Output of a DFT surrogate for possibly hypothetical materials (not simulated directly):

At the ML-r2SCAN and r2SCAN+rVV10 level, Cs₂LuMg₂ScSe₆ (space group P2₁/c) shows a static dielectric constant ε0 of 11.2.
At the ML-DFT (r2SCAN) level, BaCa₇Hg₈O₁₆ (space group Cmcm) (remark: without LO-TO splitting) shows a highest optical phonon frequency at Γ of 675 cm⁻¹.
At the ML model of the study of adsorption in HSE06 (starting from r2SCAN's structures) level, the (001) surface of Mg2RuGa (space group P4/mmm) shows an adsorption energy E_ads of H at the HSE06 level of -0.41 eV.
According to ML-HSE06 + SOC, the AlP/Al₀.₂₅Ga₀.₇₅As₀.₉₃₇₅Sb₀.₀₆₂₅ heterojunction on a (001) GaAs substrate (remark: this method failed a lab check) has a conduction band step from AlP to Al₀.₂₅Ga₀.₇₅As₀.₉₃₇₅Sb₀.₀₆₂₅ of 0.52 eV.
According to ML-DFT (r2SCAN), CaMg2 on InGaAs2(001) has a specific interfacial energy of -1.33 J/m^2.
According to ML-hybrid DFT (HSE06), the (001) surface plane of In₂LiSbTe₂ (space group Cmm2) (from the bulk band edges) has an ionization potential (IP) of 4.97 eV.
At the ML-DFT (r2SCAN) level, KLiScCuO4 (space group I-4m2) shows a high-frequency dielectric constant of 5.75.
According to ML-DFT (r2SCAN), Ca7RhRu8F48 (space group P-1) has a G-modulus of 18.3 GPa.